TiN(001)/Al<sub>2</sub>SiO<sub>5</sub>(001) (andalusite type)
functional: ML-r²SCAN+rVV10
remark: this method failed a lab check
W<sub>sep</sub>: 1.13 J m⁻²

RuAl(110)/Sn-ended Ti<sub>2</sub>SnC(0001) (211 MAX type)
functional: ML-r²SCAN+rVV10
remark: this method failed a lab check
W<sub>sep</sub>: 3.11 J m⁻²

La(001)/In<sub>2</sub>O<sub>3</sub>(0001) (corundum structure)
functional: ML-r²SCAN+rVV10
remark: this method failed a lab check
W<sub>sep</sub>: 3.25 J m⁻²

Ca(001)/Sc<sub>2</sub>Si<sub>2</sub>O<sub>7</sub>(110) (thortveitite type)
functional: ML-r²SCAN+rVV10
remark: this method failed a lab check
W<sub>sep</sub>: 0.99 J m⁻²

Sb(0001)/Mo<sub>2</sub>C(101) (ζ-Fe2N type)
functional: ML-r²SCAN+rVV10
remark: this method failed a lab check
W<sub>sep</sub>: 1.84 J m⁻²

Cu<sub>3</sub>Au(111)/Mo<sub>2</sub>C(101) (ζ-Fe2N type)
functional: ML-r²SCAN+rVV10
remark: this method failed a lab check
W<sub>sep</sub>: 3.12 J m⁻²

Pd(001)/Nb<sub>2</sub>O<sub>5</sub>(111) (B-type pentoxide type)
functional: ML-r²SCAN+rVV10
remark: this method failed a lab check
W<sub>sep</sub>: 1.11 J m⁻²

CuPd(110)/TiSi(001) (FeB type)
functional: ML-r²SCAN+rVV10
remark: this method failed a lab check
W<sub>sep</sub>: 3.63 J m⁻²

Pd(001)/Re-ended ReB<sub>2</sub>(0001) (rhenium diboride type)
functional: ML-r²SCAN+rVV10
remark: this method failed a lab check
W<sub>sep</sub>: 5.02 J m⁻²

Ru(0001)/CoSi<sub>2</sub>(110) (fluorite type)
functional: ML-r²SCAN+rVV10
remark: this method failed a lab check
W<sub>sep</sub>: 4.76 J m⁻²

Re(0001)/Mg-ended KMgF<sub>3</sub>(001) (cubic perovskite type)
functional: ML-r²SCAN+rVV10
remark: this method failed a lab check
W<sub>sep</sub>: 0.55 J m⁻²

Cu<sub>3</sub>Au(111)/MgF<sub>2</sub>(101) (rutile type)
functional: ML-r²SCAN+rVV10
remark: this method failed a lab check
W<sub>sep</sub>: 0.49 J m⁻²

Sn(100) on NbN(110) (rock salt structure)
functional: ML-r²SCAN+rVV10
remark: this method failed a lab check
W<sub>sep</sub>: 2.03 J m⁻²

Tl(0001) on SiC(110) (zinc blende structure)
functional: ML-r²SCAN+rVV10
remark: this method failed a lab check
W<sub>sep</sub>: 1.34 J m⁻²

Co(0001)/W<sub>2</sub>C(111) (ζ-Fe2N type)
functional: ML-r²SCAN+rVV10
remark: this method failed a lab check
W<sub>sep</sub>: 3.82 J m⁻²

Bi(0001)/Hf-ended SrHfO<sub>3</sub>(010) (orthorhombic perovskite type)
functional: ML-r²SCAN+rVV10
remark: this method failed a lab check
W<sub>sep</sub>: 0.44 J m⁻²

Pt(001) on Ni2B(101) (CuAl2 structure)
functional: ML-r²SCAN+rVV10
remark: this method failed a lab check
W<sub>sep</sub>: 4.47 J m⁻²

K(110)/Pd<sub>2</sub>Si(10−11) (Fe2P type)
functional: ML-r²SCAN+rVV10
remark: this method failed a lab check
W<sub>sep</sub>: 1.25 J m⁻²

Pt(111)/Ta-ended Ta<sub>2</sub>N(0001) (ε-Fe2N type)
functional: ML-r²SCAN+rVV10
remark: this method failed a lab check
W<sub>sep</sub>: 6.21 J m⁻²

Li(110)/Ta<sub>2</sub>Si(112) (CuAl2 type)
functional: ML-r²SCAN+rVV10
remark: this method failed a lab check
W<sub>sep</sub>: 2.18 J m⁻²

Zn(0001)/HfSiO<sub>4</sub>(100) (zircon type)
functional: ML-r²SCAN+rVV10
remark: this method failed a lab check
W<sub>sep</sub>: 0.52 J m⁻²

Cr(110)/ReB<sub>2</sub>(10−10) (rhenium diboride type)
functional: ML-r²SCAN+rVV10
remark: this method failed a lab check
W<sub>sep</sub>: 5.07 J m⁻²

Al(111)/WB(112) (α-MoB type)
functional: ML-r²SCAN+rVV10
remark: this method failed a lab check
W<sub>sep</sub>: 2.88 J m⁻²

Pd(001)/BaWO<sub>4</sub>(101) (scheelite type)
functional: ML-r²SCAN+rVV10
remark: this method failed a lab check
W<sub>sep</sub>: 0.71 J m⁻²